Surrogate-model predictions for real and hypothetical materials (not first-principles results):

## orthorhombic Bi3Al2Sb (Fmm2)
ML-DFT (r2SCAN) results
minimum unscreened plasma frequency: 2.35 eV

## monoclinic Cu2Ga2Nb5Hf5B2 (P2/m)
ML-DFT (r2SCAN) results
minimum unscreened plasma frequency: 1.83 eV

## orthorhombic Al3Y2 (Cmce)
ML-DFT (r2SCAN) results
minimum unscreened plasma frequency: 2.42 eV

## monoclinic FeCr3Hf2 (C2/m)
ML-DFT (r2SCAN) results
minimum unscreened plasma frequency: 2.50 eV

## tetragonal Zn15Cu4Pd (P4/mmm)
ML-DFT (r2SCAN) results
minimum unscreened plasma frequency: 7.82 eV

## monoclinic BiY6P2S3 (C2/m)
ML-DFT (r2SCAN) results
minimum unscreened plasma frequency: 2.97 eV

## tetragonal BaSbZnGa2 (I-4m2)
ML-DFT (r2SCAN) results
minimum unscreened plasma frequency: 2.34 eV

## rhombohedral Cu2PtSc8 (R-3m)
ML-DFT (r2SCAN) results
minimum unscreened plasma frequency: 1.11 eV

## tetragonal PdIrNi2Si2 (P4mm)
ML-DFT (r2SCAN) results
minimum unscreened plasma frequency: 3.50 eV

## PrNi2Si2 (I4/mmm)
ML-DFT (r2SCAN) results
minimum unscreened plasma frequency: 4.52 eV

## Mg8Ag2Sn (C2/m)
ML-DFT (r2SCAN) results
minimum unscreened plasma frequency: 4.95 eV

## tetragonal ZnAgSmGe2 (I-4m2)
ML-DFT (r2SCAN) results
minimum unscreened plasma frequency: 3.84 eV

## orthorhombic Zn2Cu2Ni (Cmmm)
ML-DFT (r2SCAN) results
minimum unscreened plasma frequency: 6.73 eV

## monoclinic MnPt3As (C2/m)
ML-DFT (r2SCAN) results
minimum unscreened plasma frequency: 2.80 eV

## hexagonal AlFe3V2 (P63/mmc)
ML-DFT (r2SCAN) results
minimum unscreened plasma frequency: 2.22 eV

## ScPd4Cu (P-6m2)
ML-DFT (r2SCAN) results
minimum unscreened plasma frequency: 3.80 eV